Estimated by a model fitted to DFT

{"compound": "I4/mmm Pt2Si(100) on I4/mcm SrS2(001)", "method": "surrogate r2SCAN+rVV10", "remark": "this method failed a lab check: work of separation", "work of separation per unit area [J/m²]": 1.9}
{"compound": "monoclinic HfZrO₄(102̄) [ferroelectric hafnia (210)]/rhombohedral MgTiO₃(011̄2) interface", "method": "surrogate r2SCAN+rVV10", "work of separation per unit area [J/m²]": 2.1}
{"compound": "cubic BaZrO₃(100)/orthorhombic BaTiO₃(100) interface", "method": "surrogate r2SCAN+rVV10", "work of separation per unit area [J/m²]": 2.9}
{"compound": "orthorhombic RbO(013)/trigonal SrMg₂Sb₂(0001) interface", "method": "surrogate r2SCAN+rVV10", "work of separation per unit area [J/m²]": 0.4}
{"compound": "Pm-3m LaMg(100) on Pm-3m LuMg(110)", "method": "surrogate r2SCAN+rVV10", "work of separation per unit area [J/m²]": 1.6}
{"compound": "cubic LaPt₂(111)/wurtzite-derived Mg₂PN₃(100) interface", "method": "surrogate r2SCAN+rVV10", "remark": "this method failed a lab check: work of separation", "work of separation per unit area [J/m²]": 1.8}
{"compound": "delafossite PtCoO₂(0001)/trigonal AlPO₄(0001) interface", "method": "surrogate r2SCAN+rVV10", "remark": "this method failed a lab check: work of separation", "work of separation per unit area [J/m²]": 2.7}
{"compound": "cubic ScSb(100)/body-centered tetragonal In(001) interface", "method": "surrogate r2SCAN+rVV10", "work of separation per unit area [J/m²]": 0.8}
{"compound": "CsCl-type HoHg(100)/hexagonal BaAg₅(112̄1) interface", "method": "surrogate r2SCAN+rVV10", "work of separation per unit area [J/m²]": 2.2}
{"compound": "interface between Ta(110) and SrVO₃(110)", "method": "surrogate r2SCAN+rVV10", "remark": "this method has passed no lab check, and failed one on pairs that react", "interface separation energy [J/m²]": 2.7}
{"compound": "P42/mnm Ti2N(111) on P-3m1 SrMg2Sb2(10-11)", "method": "surrogate r2SCAN+rVV10", "remark": "this method failed a lab check: work of separation", "work of separation per unit area [J/m²]": 1.5}
{"compound": "tetragonal TaO₂(100)/tetragonal W₅Si₃(100) interface", "method": "surrogate r2SCAN+rVV10", "work of separation per unit area [J/m²]": 1.6}
{"compound": "β-Mn-type Mo₃Al₂C(100)/tetragonal NbTe₄(100) interface", "method": "surrogate r2SCAN+rVV10", "work of separation per unit area [J/m²]": 1.9}
{"compound": "P4/mbm Mo3B2(110) on Pm-3m TmTl(110)", "method": "surrogate r2SCAN+rVV10", "work of separation per unit area [J/m²]": 3.4}
{"compound": "face-centered cubic Ni(100)/cubic SrMg(100) interface", "method": "surrogate r2SCAN+rVV10", "work of separation per unit area [J/m²]": 2.8}
{"compound": "Cmcm LaRh(010) on Pnnm Bi2O2S(011)", "method": "surrogate r2SCAN+rVV10", "remark": "this method failed a lab check: work of separation", "work of separation per unit area [J/m²]": 1.5}
{"compound": "L12 NbIr₃(110)/tetragonal CuBSe₂(101) interface", "method": "surrogate r2SCAN+rVV10", "remark": "this method failed a lab check: work of separation", "work of separation per unit area [J/m²]": 2.8}
{"compound": "hexagonal TaB₂(0001)/α-Pt₂Si(112) interface", "method": "surrogate r2SCAN+rVV10", "work of separation per unit area [J/m²]": 4.5}
{"compound": "cubic YNiBi(100)/tetragonal CaO₂(001) interface", "method": "surrogate r2SCAN+rVV10", "work of separation per unit area [J/m²]": 3.4}
{"compound": "Cmcm LaRh(001) on P42/mmc PtS(110)", "method": "surrogate r2SCAN+rVV10", "remark": "this method failed a lab check: work of separation", "work of separation per unit area [J/m²]": 2.9}
{"compound": "P63/mmc Pt2B(0001) on P42/mnm Ti2N(110)", "method": "surrogate r2SCAN+rVV10", "work of separation per unit area [J/m²]": 5}
{"compound": "D022 NbGa₃(101)/cubic Rb₂Se(111) interface", "method": "surrogate r2SCAN+rVV10", "remark": "this method failed a lab check: work of separation", "work of separation per unit area [J/m²]": 0.6}
{"compound": "cubic GaN(110)/trigonal B₂O₃(011̄1) interface", "method": "surrogate r2SCAN+rVV10", "work of separation per unit area [J/m²]": 0.8}
{"compound": "interface between Pt(001) and PbWO₄(101)", "method": "surrogate r2SCAN+rVV10", "remark": "this method failed a lab check: a work of adhesion's change between two substrates", "interface separation energy [J/m²]": 0.8}